These calculated values have been blurred a little, so none is exact.

With approximate DFT (r2SCAN), the segregation energy E_seg from the In0.5Al0.5As interior for As- or P-site C at the In0.5Al0.5As-on-InP(001) interface (1.43·10¹⁴ at./cm²) is 0.2 eV.
The electron barrier height shift obtained with approximate HSE06 (Ansatz, unrelaxed) for Ga for Si in plane 3 (site 2, with 1 Ge and 3 Si as neighbours) at a contact of amorphous Ti0.50(Si,Ge)0.50 on Si0.5Ge0.5, sample 13 is 0.57 eV.
Method: approximate DFT (r2SCAN); property: peak energy of the highest guest-atom jump; structure: migration of the F_O–Va_O pair in wurtzite beryllium monoxide (3+ charge state) (remark: The guest and the vacancy have formal charges of one sign, so they may repel, and be kept together only by the definition); value: 1.4 eV.
With exchange and correlation described by approximate hybrid DFT (HSE06), the binding energy of the complex (isolated defects minus complex) for neutral pair from neutral constituents for the (Ag_Zn–F_O) defect complex in wurtzite zinc monoxide is 2.75 eV.
Property: (0/-) charge transition level above the VBM; system: the (Mg_B–Va_N) defect complex in hexagonal boron nitride; approximate PBE0 value: about 4.37 eV.
Approximate r²SCAN (Ansatz, on a learned potential's structure, coarse mesh) predicts the segregation energy per defect for a Σ11(113) grain boundary in Rh with N in hole 1, in a 2-fold cell to be -0.3 eV.
We consider Fm-3m TaN(100) on R3c LiNbO3(11-20) (remark: this method failed a lab check: work of separation), for which the approximate r²SCAN+rVV10 work of separation is 2.05 J/m2.
The approximate DFT (r2SCAN) prediction for the (0/-) charge transition level above the VBM of the (C_Si–Va_Ge) defect complex in zinc-blende SiGe (F-43m, modeled as an ordered alloy) (remark: C_Si–v_Ge(0) can rearrange into a lower defect; C_Si–v_Ge(-1) can rearrange into a lower defect) is about 0.68 eV.
